Machine-learning estimates, not calculations

monoclinic ZrO2 (space group P21/c), Mg on Zr's site next to interstitial Li; ML-estimated HSE06 (remark: shallow levels aren't counted); transition level ε(+1/-1) measured from the VBM 1.08 eV
GeO2 (space group No. 136), Mn diffusing interstitially, rutile, q=+1; ML-estimated HSE06; migration barrier 0.53 eV
periclase (MgO), Mn_i-Ga_Mg associate; estimated HSE06 (remark: shallow levels aren't counted); transition level ε(+3/+2) measured from the VBM 2.62 eV
ordered Hf0.5Zr0.5O2 (space group No. 7), Cr diffusing interstitially, ordered ferroelectric, q=+4; ML-estimated r2SCAN; migration barrier 2.33 eV
ordered In0.5Ga0.5As (space group No. 115), Si diffusing interstitially, ordered zinc-blende, q=-2; surrogate HSE06; migration barrier 0.83 eV
GaN (space group P63mc), O migration by the interstitial mechanism, wurtzite, charge +2; ML-predicted HSE06; migration barrier 2.42 eV
cassiterite (SnO2), Si_Sn-Ga_Sn associate; ML-predicted HSE06 (remark: shallow levels aren't counted); transition level ε(0/-1) measured from the VBM 1.15 eV
zincite (ZnO), Na_i-Ti_Zn associate; ML-estimated HSE06; E_bind (neutral pair from neutral constituents, isolated defects minus complex) -0.33 eV
β-Ga2O3 (space group C2/m), interstitial Mn next to interstitial N; estimated HSE06; E_bind (Mn_i^{+2} + N_i^{+2} → (Mn_i–N_i)^{+4}, isolated defects minus complex) -0.85 eV
InGaZnO4 (space group No. 10), Y_Ga-Sn_In associate, an ordered alloy; ML-predicted HSE06; E_bind (neutral pair from neutral constituents, isolated defects minus complex) 0.04 eV
c-BN, defect pair of a vanadium interstitial defect and Cd incorporated on the B sublattice; estimated HSE06 (remark: shallow levels aren't counted); transition level ε(0/-1) measured from the VBM 5.11 eV
diamond cubic Si (space group Fd-3m), interstitial Cu next to interstitial H; estimated HSE06; E_bind (neutral pair from neutral constituents, isolated defects minus complex) 1.68 eV
C (space group Fd-3m), Cl on C's site next to interstitial O; surrogate HSE06 (remark: shallow levels aren't counted); transition level ε(0/-1) measured from the VBM 3.93 eV
TiSi2 (space group No. 70), Si-vacancy-assisted migration of Si-site Ag, C54; ML-estimated r2SCAN; migration barrier 1.41 eV
wurtzite AlN, N_i-Sb_Al associate; ML-HSE06 (remark: shallow levels aren't counted); transition level ε(-1/-3) measured from the VBM 5.03 eV
cubic Y2O3 (space group No. 206), Sn_Y-Na_Y associate; ML-predicted HSE06 (remark: shallow levels aren't counted); transition level ε(-1/-3) measured from the VBM 4.45 eV
monoclinic HfO2, O_i-Ba_Hf associate; ML-predicted HSE06; E_bind (neutral pair from neutral constituents, isolated defects minus complex) 1.6 eV
4H-SiC (space group No. 186), Ti_Si-As_C associate; ML-predicted HSE06; E_bind (As_C^{+1} + Ti_Si^{-1} → (As_C–Ti_Si)^{0}, isolated defects minus complex) 1.14 eV
LiTaO3 (space group No. 161), Y diffusing interstitially, rhombohedral, q=+3; ML-estimated HSE06; migration barrier 2.58 eV
Sc2O3 (space group No. 206), O-vacancy-assisted migration of O-site Br, bixbyite, q=+3; ML-predicted r2SCAN; migration barrier 2.24 eV
2H-WS2 (space group P63/mmc), Al on W's site next to interstitial H; ML-predicted HSE06 (remark: shallow levels aren't counted); transition level ε(-1/-2) measured from the VBM 0.41 eV
zinc-blende GaAs, Ti_Ga-As_Ga associate; estimated HSE06 (remark: shallow levels aren't counted); transition level ε(+2/+1) measured down from the CBM 1 eV
beta-Si3N4, Na_Si-Mn_Si associate; estimated HSE06; E_bind (neutral pair from neutral constituents, isolated defects minus complex) 1.69 eV
diamond-cubic Ge (space group Fd-3m), Zn on Ge's site next to interstitial Ni; ML-HSE06; E_bind (Zn_Ge^{-2} + Ni_i^{0} → (Zn_Ge–Ni_i)^{-2}, isolated defects minus complex) 0.18 eV
2H-MoS2 (space group No. 194), W_Mo-Ga_Mo associate; estimated HSE06 (remark: shallow levels aren't counted); transition level ε(-1/-2) measured from the VBM 0.55 eV
bixbyite In2O3, Zr_In-O_In associate; ML-HSE06; E_bind (neutral pair from neutral constituents, isolated defects minus complex) 1.32 eV
LaAlO3 (space group No. 167), Sn diffusing interstitially, rhombohedral, q=+2; ML-estimated r2SCAN; migration barrier 1.54 eV
zinc-blende GaP (space group No. 216), Ni_i-O_P associate; estimated HSE06; E_bind (n-type limit, E_F = E_c, isolated defects minus complex) 0.73 eV
ZnTe (space group No. 216), Zr diffusing interstitially, zinc-blende, q=+4; ML-predicted r2SCAN; migration barrier 1.69 eV
α-Al2O3, Co_i-Sn_Al associate; ML-predicted HSE06 (remark: shallow levels aren't counted); transition level ε(+4/+3) measured from the VBM 0.44 eV
sinoite (Si2N2O), P_N-Mo_Si associate; ML-estimated HSE06; E_bind (E_F = E_v + E_g/2, isolated defects minus complex) 0.63 eV
zinc-blende Si0.5Ge0.5 (space group No. 216), Lu_Ge-B_Ge associate, an ordered alloy; ML-estimated HSE06; E_bind (B_Ge^{-1} + Lu_Ge^{+1} → (B_Ge–Lu_Ge)^{0}, isolated defects minus complex) 0.6 eV